{"formula": "LaCrBa2O6", "sg": "#82", "xc": "ML-r2SCAN+U", "average electron effective mass [m₀]": 2.7}
{"formula": "Ga4V6O21", "sg": "#5", "case": "carriers: electrons", "xc": "ML-HSE06 with spin-orbit coupling where it matters, over all directions", "average electron effective mass [m₀]": 7}
{"formula": "SnCr2Se5", "sg": "#5", "xc": "ML-r2SCAN+rVV10", "average electron effective mass [m₀]": 0.6}
{"formula": "P22Na16N2O14", "sg": "#225", "xc": "ML-r2SCAN+rVV10", "average electron effective mass [m₀]": 2.0}